## Cd(0001) on Zr-ended Zr2SnC(0001) (211 MAX structure)
ML-r2SCAN+rVV10 results
remark: this method failed a lab check
work of interfacial separation per unit area: 2.85 J/m^2

## trigonal NiCoSrO₆ in P312, trigonal
ML-PBEsol+U results
remark: without LO-TO splitting
maximum zone-center phonon frequency (no LO-TO splitting): 686 cm⁻¹

## triclinic ZnP₁₀ in P1̄, triclinic, (001) surface, from the bulk band edges
ML-r2SCAN+rVV10 results
ionization potential (IP): 5.26 eV

## crystalline WZr/a-ZrO₂ interface
ML-DFT-r2SCAN results
remark: a learned potential made the glass; this method failed a lab check
Φ_m,eff: 3.65 eV

## junction between In₀.₃₇₅Ga₀.₆₂₅As₀.₃₇₅Sb₀.₆₂₅ and AlAs, (001) orientation, at the in-plane lattice constant of InAs
ML-HSE06 with spin–orbit coupling results
remark: this method failed a lab check
valence band discontinuity ΔE_v (positive if higher in the first layer): 0.70 eV

## amorphous Fe–La–Cu alloy (66 at.% Fe, 25 at.% La and 9 at.% Cu)
ML-DFT-r2SCAN results
remark: a learned potential made the glass
formation energy E_f: 0.15 eV/atom

## Tb2In16GaPt10 in R-3, (0001) surface
ML-DFT-r2SCAN results
work function φ: 4.20 eV

## monoclinic ordered GeTe₀.₅Se₀.₅ in Pm, monoclinic, Se_{Ge}, in the growth that favours it most
ML-r2SCAN+rVV10 with HSE06 band edges results
remark: further charges may be stable
E_form (E_F at midgap): 0.74 eV

## orthorhombic Cu₂MgO₃ in Imm2, orthorhombic, Mg_{Cu}, in the growth that favours it most
ML-r2SCAN with HSE06 band edges results
remark: further charges may be stable
E_form (E_F at midgap): 0.82 eV

## tetragonal ordered BeTe₀.₅S₀.₅ in I4̄2d, tetragonal, Pd_{Be}
ML-r2SCAN with HSE06 band edges results
remark: further charges may be stable
trap level E_t − E_v (0/−): 1.52 eV

## monoclinic Mg₂Sr₂As₃ in C2/m, monoclinic, V_{As}
ML-r2SCAN+rVV10 with HSE06 band edges results
remark: further charges may be stable
trap level E_t − E_v (+/0): 1.00 eV

## Sr₃As₄(110)/Rb₂PtS₂(001) interface
ML-r2SCAN+rVV10 results
remark: this method failed a lab check
interface separation energy: 0.51 J/m^2

## junction between SrTiO₃ and SrₓPb₁₋ₓHfO₃ (x = 0.5), (001) orientation, at the in-plane lattice constant of K₀.₅Ag₀.₅NbO₃
an ML model of a dielectric-dependent hybrid with spin–orbit coupling results
remark: this method failed a lab check
valence band discontinuity ΔE_v (positive if higher in the first layer): -0.54 eV

## ML MoS₂ in contact with Ti(0001)
ML-r2SCAN+rVV10 with HSE06 band edges results
remark: this method failed a lab check
electron barrier height: 0.88 eV

## Sr2Mg2SnCS8 in Pbam
ML-DFT-HSE06 results
predicted band gap: 2.32 eV

## a-Sn–Ge–Si–Te (7 at.% Sn, 12 at.% Ge, 20 at.% Si and 61 at.% Te)
ML-DFT-r2SCAN results
remark: a learned potential made the glass
ε_s: 18.3

## rhombohedral Cu₃KTe₃ in R3̄, rhombohedral, (022̄1) surface
ML-DFT-r2SCAN results
r²SCAN adsorption energy of H: 0.19 eV

## a-Hf-Sr-Bi-O-N (cation ratio Hf:Sr:Bi = 61:27:12, N/(N+O) = 0.34)
ML-r2SCAN with HSE06's shift results
remark: a learned potential made the glass; this method failed a lab check
predicted Tauc band gap: 3.24 eV

## a-Si–S (11 at.% Si and 89 at.% S)
ML-DFT-HSE06 results
remark: a learned potential made the glass
predicted E_g (without band tails): 3.42 eV

## Nd2MgMoO6 in P-1, (1-11) surface, from the bulk band edges
ML-DFT-HSE06 results
remark: 4f levels left out
ionization potential (IP): 4.99 eV

## cubic Zn₃Cu₃S in Fd3̄m, cubic, (110) surface
ML-DFT-r2SCAN results
surface formation energy: 0.79 J/m^2

## Ga3Ni on amorphous HfO2 with 2 O/nm² between them
ML-DFT-r2SCAN results
remark: a learned potential made the glass; this method failed a lab check
Φ_m,eff: 4.26 eV

## monoclinic ScYS₃ in P2₁/m, monoclinic, at 300 K
ML-r2SCAN+rVV10 results
lattice contribution to thermal conductivity in the isotopically pure limit: 4.5 W/(m·K)

## junction between In₀.₃₁₂₅Ga₀.₆₈₇₅As₀.₃₁₂₅Sb₀.₆₈₇₅ and MgSe₁₋ₓTeₓ (x = 0.3125), (001) orientation, at the in-plane lattice constant of GaSb
ML-HSE06 with spin–orbit coupling results
remark: this method failed a lab check
valence band discontinuity ΔE_v (positive if higher in the first layer): 1.67 eV

## orthorhombic ZnAg₃Pt₄ in Imm2, orthorhombic
ML-DFT-PBEsol results
shear elastic modulus: 57 GPa

## NiTc/a-HfO₂ interface
ML-DFT-r2SCAN results
remark: a learned potential made the glass; this method failed a lab check
Φ_m,eff: 4.25 eV

## In0.0625Ga0.9375Sb/In0.125Al0.875As0.125Sb0.875 on InSb(001)
ML-HSE06 with spin–orbit coupling results
remark: this method failed a lab check
valence band discontinuity ΔE_v (positive if higher in the first layer): 0.41 eV

## tetragonal Mg₂La₂Ba in I4/mmm, tetragonal
ML-DFT-r2SCAN results
shear elastic modulus: 14.4 GPa

## YBrTe2 in R3m
ML-r2SCAN+rVV10 results
m_h*: 0.76 m₀

## SrTiO₃(100)/ZnTe(110) stack
ML-r2SCAN+rVV10 with HSE06 band edges results
valence band discontinuity ΔE_v (positive if higher in the film): -2.22 eV

## ML PtSe₂ in contact with HfTe₂
ML-r2SCAN+rVV10 with HSE06 band edges results
remark: this method failed a lab check
electron barrier height: 0.80 eV

## Sc2MnAl3 in P63/mmc
ML-DFT-r2SCAN results
shear elastic modulus: 76 GPa